Machine-learning estimates, not calculations

At the ML-r2SCAN+rVV10 level, TiTe₂(0001) [P3̄m1] on a DyCl₃(021) [Cmcm] substrate (remark: this method failed a lab check: work of separation) shows a work of separation (WoS) of 0.14 J m⁻².
At the ML-r2SCAN+rVV10 level, R-3m Bi(01-15) on Pnma NiGe(101) shows a work of separation (WoS) of 1.41 J m⁻².
According to ML-r2SCAN+rVV10, ZrMo₂(110) [Fd3̄m] on a HfB₂(0001) [P6/mmm] substrate has a work of separation (WoS) of 5.89 J m⁻².
At the ML-r2SCAN+rVV10 level, Hf₅Al₃N(0001) [P6₃/mcm] on a NbAs(103) [I4₁md] substrate shows a work of separation (WoS) of 2.79 J m⁻².
According to ML-r2SCAN+rVV10, ZrS(001) [P4/nmm] on a Cr₃C(011) [Pnma] substrate has a work of separation (WoS) of 2.86 J m⁻².
At the ML-r2SCAN+rVV10 level, Cr₃C(001) [Pnma] on a Pb₃O₄(100) [Pbam] substrate (remark: this method failed a lab check: work of separation) shows a work of separation (WoS) of 3.68 J m⁻².
At the ML-r2SCAN+rVV10 level, InSb(110) [F4̄3m] on a LaAlO₃(112̄0) [R3̄c] substrate shows a work of separation (WoS) of 0.65 J m⁻².
According to ML-r2SCAN+rVV10, Cu₂ZnSiTe₄(110) [I4̄2m] on a CoF₂(101) [P4₂/mnm] substrate has a work of separation (WoS) of 0.46 J m⁻².
At the ML-r2SCAN+rVV10 level, Ni₃Sn₄(001) [C2/m] on a CsO(010) [Immm] substrate (remark: this method failed a lab check: work of separation) shows a work of separation (WoS) of 0.63 J m⁻².
According to ML-r2SCAN+rVV10, ZrO₂(110) [Pca2₁] on a CaF₂(111) [Fm3̄m] substrate has a work of separation (WoS) of 1.1 J m⁻².
According to ML-r2SCAN+rVV10, ZrTe(101̄0) [P6̄m2] on a CuGaSe₂(110) [I4̄2d] substrate (remark: this method failed a lab check: work of separation) has a work of separation (WoS) of 0.3 J m⁻².
At the ML-r2SCAN+rVV10 level, BiTi₈O₇(010) [Cmmm] on a VH₂(111) [Fm3̄m] substrate shows a work of separation (WoS) of 1.67 J m⁻².
According to ML-r2SCAN+rVV10, Al(110) [Fm3̄m] on a GeSe(001) [Pnma] substrate (remark: this method failed a lab check: work of separation) has a work of separation (WoS) of 0.76 J m⁻².
At the ML-r2SCAN+rVV10 level, Na(100) [Im3̄m] on an AgAlO₂(101̄0) [P6₃/mmc] substrate (remark: this method failed a lab check: work of separation) shows a work of separation (WoS) of 1.07 J m⁻².
At the ML-r2SCAN+rVV10 level, CaMgC₂O₆(101̄4) [R3̄] on a CuBSe₂(110) [I4̄2d] substrate shows a work of separation (WoS) of 0.4 J m⁻².
At the ML-r2SCAN+rVV10 level, Sc₅Ge₃(0001) [P6₃/mcm] on a NiGe(101) [Pnma] substrate shows a work of separation (WoS) of 2.92 J m⁻².
According to ML-r2SCAN+rVV10, P-3m1 AgScSe2(10-10) on P212121 BaGeO3(001) has a work of separation (WoS) of 0.42 J m⁻².
At the ML-r2SCAN+rVV10 level, TiNb₃O₆(101̄1) [R3̄] on a PrN(100) [Fm3̄m] substrate shows a work of separation (WoS) of 1.11 J m⁻².
According to ML-r2SCAN+rVV10, the AgMg(110)/BaO(110) interface (remark: this method failed a lab check: a work of adhesion's change between two substrates) has an interfacial cleavage energy of 1.02 J m⁻².
At the ML-r2SCAN+rVV10 level, Ag(110) [Fm3̄m] on a MoO₃(100) [Pnma] substrate (remark: this method failed a lab check: work of separation) shows a work of separation (WoS) of 0.81 J m⁻².
According to ML-r2SCAN+rVV10, Pnma Ir2Si(010) on R-3c LaAlO3(11-20) (remark: this method failed a lab check: work of separation) has a work of separation (WoS) of 1.56 J m⁻².
At the ML-r2SCAN+rVV10 level, Cmc21 MoP2(010) on I4/m Zr5Te4(110) shows a work of separation (WoS) of 1.19 J m⁻².
At the ML-r2SCAN+rVV10 level, Pt(100) [Fm3̄m] on a TmAu(110) [Pm3̄m] substrate shows a work of separation (WoS) of 4.6 J m⁻².
At the ML-r2SCAN+rVV10 level, TlI(010) [Cmcm] on an YAlO₃(110) [Pnma] substrate shows a work of separation (WoS) of 0.67 J m⁻².
According to ML-r2SCAN+rVV10, LiPb(101̄1) [R3̄m] on a SrF₂(111) [Fm3̄m] substrate (remark: this method failed a lab check: work of separation) has a work of separation (WoS) of 0.72 J m⁻².
According to ML-r2SCAN+rVV10, P-6m2 MoP(10-10) on R-3c Ni3C(01-12) has a work of separation (WoS) of 3.88 J m⁻².
At the ML-r2SCAN+rVV10 level, the Au(111)/Mg-terminated KMgF₃(001) interface (remark: this method failed a lab check: a work of adhesion's change between two substrates) shows an interfacial cleavage energy of 0.47 J m⁻².
At the ML-r2SCAN+rVV10 level, Ir₂P(100) [Fm3̄m] on a TiB₂(101̄2) [P6/mmm] substrate shows a work of separation (WoS) of 5.73 J m⁻².
At the ML-r2SCAN+rVV10 level, ZnSnF₆(011̄2) [R3̄] on a GdTaO₄(001) [P2/c] substrate shows a work of separation (WoS) of 1.53 J m⁻².
According to ML-r2SCAN+rVV10, R-3c Ni3C(10-14) on P-3m1 Co2AlSi2(11-20) has a work of separation (WoS) of 4.1 J m⁻².
At the ML-r2SCAN+rVV10 level, SiB₃(010) [Imma] on a CsGeI₃(112̄0) [R3m] substrate shows a work of separation (WoS) of 1.42 J m⁻².
At the ML-r2SCAN+rVV10 level, the V(110)/Ta-terminated tungsten carbide-structured TaN(0001) interface (remark: this method has passed no lab check, and failed one on pairs that react) shows an interfacial cleavage energy of 5.71 J m⁻².